## (11-3)-oriented AgPr2OsO6 surface in P21/c, from the bulk band edges
ML-r2SCAN results
remark: 4f levels left out
E_vac − E_VBM: 4.95 eV

## Li2Ge2S5 in Imm2, S vacancy defect (VS), in the growth that favours it most
ML-r2SCAN with HSE06 band edges results
remark: further charges may be stable
defect formation energy at mid-gap: 0.69 eV

## amorphous Ti67Pb26Y7 oxide
ML-r2SCAN with HSE06's shift results
remark: a learned potential made the glass; this method failed a lab check
predicted E_Tauc: 3.68 eV

## CaRu4In6 in I-42m, Ru and In on each other's sites, charge: 0
ML-r2SCAN results
swap energy ΔE_swap for two nearby atoms: 1.51 eV

## Mo(110) on ZrO2(001) (tetragonal zirconia structure)
ML-r2SCAN+rVV10 results
remark: this method failed a lab check
work of separation: 2.17 J m-2

## (010)-oriented In8Cu4Se12S3O surface in F222
ML-r2SCAN results
specific surface energy: 0.37 J m-2

## amorphous Si59Sr30Al11 oxide
ML-r2SCAN results
remark: a learned potential made the glass
ΔE_form: -3.09 eV atom⁻¹

## amorphous Si67B33 at 2.283 g/cm³
ML-r2SCAN+rVV10 results
remark: a learned potential made the glass
per-atom formation energy: 0.32 eV atom⁻¹

## antimony(III) iodide (SbI3) in R-3
ML-r2SCAN+rVV10 results
predicted VBM–CBM gap: 2.26 eV

## (01-17)-oriented NiAuBi2 surface in P-3m1
an ML model of the study of adsorption in HSE06+D4 (starting from r2SCAN's structures) results
energy change on nitrogen adsorption using the HSE06 hybrid functional with Grimme's D4 dispersion: 1.76 eV

## RbSmGaH7 in P21/c
ML-r2SCAN results
compression modulus: 23.7 GPa

## bilayer VAgP2S6
ML-r2SCAN+rVV10 results
remark: this method failed a lab check
work of separation: 0.249 J m-2

## NaAsF6 in Fm-3m, (100) surface
ML-r2SCAN results
E_vac − E_VBM: 10.17 eV

## 1L platinum disulfide supported on arsenic(0001)
ML-r2SCAN+rVV10 with HSE06 band edges results
remark: this method failed a lab check
n-type Schottky barrier height: 0.43 eV

## Mg2Pt3Sn2 in R3m
ML-r2SCAN results
predicted VBM–CBM gap: 0.00 eV

## (110)-oriented Nb4Ni3Mo5 surface in P1
an ML model of the study of adsorption in HSE06+D4 (starting from r2SCAN's structures) results
adsorption energy E_ads of H2O calculated using HSE06 with the D4 dispersion correction: -1.02 eV

## Mn3Lu on amorphous SiO2
ML-r2SCAN results
remark: a learned potential made the glass
rigid work of separation: 2.35 J m-2

## orthorhombic Cu2SnTe3(010) on top of cubic copper niobium selenide (110)
ML-r2SCAN+rVV10 with HSE06 band edges results
remark: this method failed a lab check
n-type Schottky barrier height: 1.30 eV

## Sc5Sn3 on GaAs(001)
ML-r2SCAN results
interface energy per unit area: -0.70 J m-2

## crystalline TaZrC2 deposited on a-ZrO2
ML-r2SCAN results
remark: a learned potential made the glass; this method failed a lab check
effective work function: 3.87 eV

## lutetium molybdate (Lu2Mo3O12) in P-421m
ML-r2SCAN results
remark: without LO-TO splitting
top zone-centre optical mode: 1002 cm-1

## Im-3m W(110) on P63/mmc MoS2(0001)
ML-r2SCAN+rVV10 with HSE06 band edges results
remark: this method failed a lab check
n-type Schottky barrier height: 0.67 eV

## YRuSbSn in Cm
ML-r2SCAN results
predicted VBM–CBM gap: 0.00 eV

## Ba7SrTi8O24 in I4mm, Bi-for-Ti substitution (BiTi)
an ML model of the study of a defect (r2SCAN, against HSE06's band edges) results
remark: further charges may be stable
E_form (mid-gap Fermi level, growth conditions favoring the defect): 0.86 eV